Surrogate-model predictions

- P63/mmc Ta2AlC(0001) on Im-3m Ta(110): ML-r2SCAN+rVV10 work of separation (WoS) 5.86 J m-2
- P-6m2 NbN(10-12) on Fm-3m TiN(100): ML-r2SCAN+rVV10 work of separation (WoS) 3.34 J m-2
- P213 PtAl(111) on R-3m PtTe(0001): ML-r2SCAN+rVV10 work of separation (WoS) 1.78 J m-2
- Im-3m Ta(110) on Pm-3m ErMg(111): ML-r2SCAN+rVV10 work of separation (WoS) 2.88 J m-2
- HfO2(210) (polar orthorhombic hafnia structure) with an Au(001) overlayer: ML-r2SCAN+rVV10 (remark: this method failed a lab check: a work of adhesion's change between two substrates) interfacial cleavage energy 0.96 J m-2
- Pmmn Cu3Al(001) on Pm-3m ScAl3(111): ML-r2SCAN+rVV10 work of separation (WoS) 2.82 J m-2
- Sr(001) on NaF(110) (rock salt structure): ML-r2SCAN+rVV10 (remark: this method failed a lab check: a work of adhesion's change between two substrates) interfacial cleavage energy 0.81 J m-2
- MgF2(110) deposited on KBr(110): ML-r2SCAN+rVV10 work of separation (WoS) 0.65 J m-2
- P6/mmm LaCu2(0001) on P63/m Ti3Se4(11-20): ML-r2SCAN+rVV10 work of separation (WoS) 1.4 J m-2
- Nb3Pt(111) deposited on InSiTe3(0001): ML-r2SCAN+rVV10 (remark: this method failed a lab check: work of separation) work of separation (WoS) 2.7 J m-2
- YAg(110) deposited on Ba2ZrS4(110): ML-r2SCAN+rVV10 (remark: this method failed a lab check: work of separation) work of separation (WoS) 1.44 J m-2
- Ti5Si4(100) deposited on TiGe2(010): ML-r2SCAN+rVV10 work of separation (WoS) 2.65 J m-2